| crystal | space group | functional | average electron effective mass [m₀] |
|---|---|---|---|
| RaGe6Se8 | No. 44 | ML-r2SCAN | 0.54 |
| FeGd2O4Br | No. 123 | ML-r2SCAN | 17.0 |
| Sr3LaY3O9 | No. 11 | ML-r2SCAN | 0.81 |
| Pd3PtSe4S3O | No. 15 | ML-r²SCAN+rVV10 | 0.52 |
| Rb2MgNiAu2F12 | No. 13 | ML-r²SCAN+U | 6.8 |
| Rb2CaMnBr6 | Cmcm | ML-r²SCAN+U+rVV10 | 3.2 |
| MnInBr3 | P312 | ML-r²SCAN+U+rVV10 | 1.11 |
| Cs3InS3 | No. 5 | ML-r²SCAN+rVV10 | 0.38 |